Learned estimates of DFT results for possibly hypothetical materials

double-layer V2PtSe6
functional: ML-r2SCAN+rVV10
remark: this method failed a lab check
work of separation: 0.368 J/m²

tetragonal ordered Zn0.75Hg0.25S (I-42m)
functional: ML-hybrid DFT (HSE06)
optical permittivity ε_opt: 5.68

Cs2PaI6 (Fm-3m)
functional: ML-r2SCAN+rVV10
conduction-band effective mass: 8.6 m_0

erbium antimonide–diamond(110) interface
functional: ML-DFT (r2SCAN)
interfacial energy: 4.33 J/m²

triclinic C16H19IO3S (P-1), In-on-S substitution (InS)
functional: ML-DD-RSH-CAM
remark: further charges may be stable
E(+/0) - E_VBM: 1.65 eV

potassium tantalate/SrHfxTi1−xO3 (x = 0.25) heterostructure, strained to SrTiO3 (001)
functional: an ML model of a dielectric-dependent hybrid with spin–orbit coupling
remark: this method failed a lab check
band offset VBM(KTaO3) − VBM(SrHf0.25Ti0.75O3): -0.25 eV

InAs1−xPx (x = 0.5625)/Al0.75Ga0.25As0.375Sb0.625 heterostructure, strained to In0.5Al0.5As (001)
functional: ML-HSE06 with spin–orbit coupling
remark: this method failed a lab check
band offset VBM(InAs0.4375P0.5625) − VBM(Al0.75Ga0.25As0.375Sb0.625): -0.39 eV

P-43m Cu3TaTe4(110) on R-3m SrZrN2(10-14)
functional: ML-r2SCAN+rVV10
remark: this method failed a lab check
work of separation: 0.86 J/m²